Estimated by a model fitted to DFT

film of W(110) [Im3̄m] on AlSb(110) [F4̄3m] by ML-estimated r2SCAN+rVV10 (remark: this method failed a lab check: work of separation) -> work of separation W_sep 2.6 J m⁻²
film of BaSnO₃(110) [Pm3̄m] on ZrO₂(110) [Pca2₁] by ML-estimated r2SCAN+rVV10 -> work of separation W_sep 1.8 J m⁻²
Ia-3 AgSbF6(110) on Im-3 IrSb3(110) by ML-estimated r2SCAN+rVV10 -> work of separation W_sep 0.7 J m⁻²
B-terminated VB₂(0001)/CuPd(110) interface by ML-estimated r2SCAN+rVV10 (remark: this method has passed no lab check, and failed one on pairs that react) -> work of separation W_sep 3.8 J m⁻²
film of Ir(110) [Fm3̄m] on Ar(110) [Fm3̄m] by ML-estimated r2SCAN+rVV10 (remark: this method failed a lab check: work of separation) -> work of separation W_sep 0.2 J m⁻²
film of LaYO₃(001) [Pnma] on GeTe(112̄0) [R3m] by ML-estimated r2SCAN+rVV10 -> work of separation W_sep 1.2 J m⁻²
film of Mo₂N(001) [I4₁/amd] on InI(010) [Cmcm] by ML-estimated r2SCAN+rVV10 (remark: this method failed a lab check: work of separation) -> work of separation W_sep 1.1 J m⁻²
film of Ti₃AlC₂(0001) [P6₃/mmc] on Zr₂Ni(101) [I4/mcm] by ML-estimated r2SCAN+rVV10 -> work of separation W_sep 3.5 J m⁻²
Fd-3m YIr2(100) on Pm-3m LaSn3(100) by ML-estimated r2SCAN+rVV10 -> work of separation W_sep 2.8 J m⁻²
film of CoSi(110) [P2₁3] on Tm(0001) [P6₃/mmc] by ML-estimated r2SCAN+rVV10 -> work of separation W_sep 3.9 J m⁻²
film of LaTe(100) [Fm3̄m] on ScRh₃(111) [Pm3̄m] by ML-estimated r2SCAN+rVV10 -> work of separation W_sep 2.5 J m⁻²
film of Ti₂InN(0001) [P6₃/mmc] on B₆P(011̄2) [R3̄m] by ML-estimated r2SCAN+rVV10 (remark: this method failed a lab check: work of separation) -> work of separation W_sep 5.3 J m⁻²
GaN(112̄0)/Pt(111) interface by ML-estimated r2SCAN+rVV10 (remark: this method failed its lab check) -> work of separation W_sep 2.3 J m⁻²
P4/mbm V3B2(110) on P4mm BaTiO3(100) by ML-estimated r2SCAN+rVV10 (remark: this method failed a lab check: work of separation) -> work of separation W_sep 3.3 J m⁻²
film of ScS(100) [Fm3̄m] on Ge(100) [Fd3̄m] by ML-estimated r2SCAN+rVV10 (remark: this method failed a lab check: work of separation) -> work of separation W_sep 1.2 J m⁻²
Im-3m Ta(111) on I-42d ZnGeP2(110) by ML-estimated r2SCAN+rVV10 (remark: this method failed a lab check: work of separation) -> work of separation W_sep 3.8 J m⁻²
P42/mnm TaO2(100) on R-3m B(01-12) by ML-estimated r2SCAN+rVV10 (remark: this method failed a lab check: work of separation) -> work of separation W_sep 2.9 J m⁻²
film of TiN(100) [Fm3̄m] on CoGe(110) [C2/m] by ML-estimated r2SCAN+rVV10 -> work of separation W_sep 2.4 J m⁻²
film of Nb₃Au(100) [Pm3̄n] on LiPd(101̄1) [P6̄m2] by ML-estimated r2SCAN+rVV10 -> work of separation W_sep 3 J m⁻²
film of PdTe(101̄1) [P6₃/mmc] on Ca₂Ge(001) [Pnma] by ML-estimated r2SCAN+rVV10 (remark: this method failed a lab check: work of separation) -> work of separation W_sep 1.5 J m⁻²
film of Re(0001) [P6₃/mmc] on NbN(101̄0) [P6̄m2] by ML-estimated r2SCAN+rVV10 -> work of separation W_sep 3.4 J m⁻²
film of TbZn(100) [Pm3̄m] on HfSe₃(001) [P2₁/m] by ML-estimated r2SCAN+rVV10 (remark: this method failed a lab check: work of separation) -> work of separation W_sep 2.8 J m⁻²
film of TiB₂(101̄2) [P6/mmm] on AlSb(100) [F4̄3m] by ML-estimated r2SCAN+rVV10 (remark: this method failed a lab check: work of separation) -> work of separation W_sep 2.6 J m⁻²
film of V₃B₄(001) [Immm] on InSb(110) [F4̄3m] by ML-estimated r2SCAN+rVV10 (remark: this method failed a lab check: work of separation) -> work of separation W_sep 2.3 J m⁻²